Machine-learning estimates, not calculations

## P4/mmm FePt(001)/Fm-3m Co$_2$MnAl(111)
surrogate r2SCAN+rVV10 results
separation work: 5.42 J/m²

## Pnma PbBr$_2$(100)/Cmcm InI(010)
surrogate r2SCAN+rVV10 results
separation work: 0.2 J/m²

## Imma BaAg$_2$(011)/Fm-3m Ba$_2$MgWO$_6$(111)
surrogate r2SCAN+rVV10 results
remark: this method failed a lab check: work of separation
separation work: 1.41 J/m²

## R-3m RbYS$_2$(10-14)/R3m GeTe(11-20)
surrogate r2SCAN+rVV10 results
separation work: 0.44 J/m²

## Fm-3m ErSb(100) on P63/mmc Cr2AlC(10-10)
surrogate r2SCAN+rVV10 results
separation work: 1.34 J/m²

## P4/mmm BaNb$_4$O$_6$(001)/Pnnm PtO$_2$(100)
surrogate r2SCAN+rVV10 results
remark: this method failed a lab check: work of separation
separation work: 3.13 J/m²

## P6$_3$/mmc PdTe(10-10)/P4/mbm V$_3$B$_2$(100)
surrogate r2SCAN+rVV10 results
separation work: 2.65 J/m²

## Pm-3m VIr$_3$(100)/P6/mmm TaB$_2$(0001)
surrogate r2SCAN+rVV10 results
separation work: 6.72 J/m²

## Pm-3n Nb$_3$Sn(111)/Fd-3m C(111)
surrogate r2SCAN+rVV10 results
remark: this method failed a lab check: work of separation
separation work: 4.9 J/m²

## Re(0001) on CaMoO$_4$(112)
surrogate r2SCAN+rVV10 results
remark: this method failed a lab check: a work of adhesion's change between two substrates
ideal work of separation (W$_{sep}$): 1.03 J/m²

## F-43m BP(110)/Pnma YScO$_3$(100)
surrogate r2SCAN+rVV10 results
separation work: 1.46 J/m²

## R3m BaTiO3(11-20) on Fddd Ag2SO4(011)
surrogate r2SCAN+rVV10 results
separation work: 1.33 J/m²